Neural-network predictions for known or invented materials.

compound & symmetry & case & functional & remark & result \\
\hline
BaNiO3 & P63/mmc & Mn on Ni's site, in the growth that favours it most & ML-r²SCAN with HSE06 band edges & further charges may be stable & midgap formation energy -0.04 eV \\
Tb3Cu3Sb4 & I-43d & O on Sb's site, in the growth that favours it most & ML-r²SCAN+rVV10 with HSE06 band edges & further charges may be stable & midgap formation energy 4.00 eV \\
Be1 Sb2 Si1 & I-42d, tetragonal & phosphorus atom occupying a silicon lattice site (PSi), in the growth that favours it most & ML-r²SCAN with HSE06 band edges & further charges may be stable & midgap formation energy 1.28 eV \\
Ga4SnO7 (gallium tin oxide) & Pmn21, orthorhombic & nitrogen atom occupying an oxygen lattice site (NO), in the growth that favours it most & ML-r²SCAN with HSE06 band edges & further charges may be stable & midgap formation energy 2.17 eV \\
CaGeO3 (calcium metagermanate) & P4mm, tetragonal & phosphorus atom occupying an oxygen lattice site (PO), in the growth that favours it most & ML-r²SCAN with HSE06 band edges & further charges may be stable & midgap formation energy 4.68 eV \\
MgZn7O8 & Cm & Ge on Zn's site, in the growth that favours it most & ML-r²SCAN with HSE06 band edges & further charges may be stable & midgap formation energy -0.73 eV \\
Hf1 N4 Nb1 O1 Ta1 & Cmc21, orthorhombic & vacancy on the niobium sublattice (VNb) & an ML model of the study of a defect (r²SCAN, against HSE06's band edges) & further charges may be stable & E_form (mid-gap Fermi level, growth conditions favoring the defect) 6.28 eV \\
SrSiO3 (strontium metasilicate) & I4/mcm, tetragonal & copper interstitial (Cu_i) & an ML model of the study of a defect (r²SCAN, against HSE06's band edges) & further charges may be stable & E_form (mid-gap Fermi level, growth conditions favoring the defect) 4.70 eV \\
CdInAlSe4 (cadmium indium aluminum selenide) & I-4, tetragonal & cadmium-on-selenium antisite (CdSe), in the growth that favours it most & ML-r²SCAN+rVV10 with HSE06 band edges & further charges may be stable & midgap formation energy 1.87 eV \\
Ag3TaS4 (silver tantalum sulfide) & P-43m, cubic & iridium atom occupying a tantalum lattice site (IrTa), in the growth that favours it most & ML-r²SCAN+rVV10 with HSE06 band edges & further charges may be stable & midgap formation energy 2.43 eV \\
K5AlO4 (potassium aluminum oxide) & Pbca, orthorhombic & iron atom occupying a potassium lattice site (FeK), in the growth that favours it most & ML-r²SCAN with HSE06 band edges & further charges may be stable & midgap formation energy 1.53 eV \\
Sr2BaO3 (strontium barium oxide) & P-3m1, trigonal & strontium-on-barium antisite (SrBa), in the growth that favours it most & ML-r²SCAN with HSE06 band edges & further charges may be stable & midgap formation energy -0.14 eV \\
SnS (tin monosulfide) & Pnma, orthorhombic & interstitial sulfur (S_i), in the growth that favours it most & ML-r²SCAN+rVV10 with HSE06 band edges & further charges may be stable & midgap formation energy 2.03 eV \\
HgRh2Se4 & Fd-3m & Ce on Hg's site, in the growth that favours it most & ML-r²SCAN with HSE06 band edges & further charges may be stable & midgap formation energy 1.77 eV \\
BaSc4O7 (barium scandium oxide) & Pnma, orthorhombic & interstitial barium (Ba_i), in the growth that favours it most & ML-r²SCAN with HSE06 band edges & further charges may be stable & midgap formation energy 5.15 eV \\
AlSb (aluminum antimonide) & P63mc, hexagonal & beryllium atom occupying an aluminum lattice site (BeAl), in the growth that favours it most & ML-r²SCAN+rVV10 with HSE06 band edges & further charges may be stable & midgap formation energy -0.10 eV \\